Machine-learning estimates, not calculations

We ran surrogate HSE06 on the Br-O pair (Br_{N}–O_{N}) in hexagonal boron nitride (remark: shallow levels aren't counted) and found that its transition level below conduction band (0/-1) is 0.56 eV.
When the Ga-N pair (Ga_{Si}–N_{i}) in alpha-quartz silica is calculated with ML-predicted HSE06 (remark: shallow levels aren't counted), the transition level below conduction band (+2/+1) is 7.5 eV.
When the Al-La pair (Al_{Ga}–La_{Ga}) in beta-gallium oxide is calculated with surrogate HSE06 (remark: shallow levels aren't counted), the transition level below conduction band (+1/0) is 3.58 eV.
We ran ML-HSE06 on the In-N pair (In_{Zr}–N_{i}) in monoclinic zirconia (remark: shallow levels aren't counted) and found that its transition level below conduction band (0/-2) is 2.37 eV.